## ZnCr2O(PO4)2 (space group Pnma)
ML-r²SCAN+U shifted to the HSE06 gap results
refractive index extrapolated to infinite wavelength: 1.79

## tetragonal Mn3MgTe4 (space group P-4m2)
ML-r²SCAN+rVV10 shifted to the HSE06 gap results
refractive index extrapolated to infinite wavelength: 2.41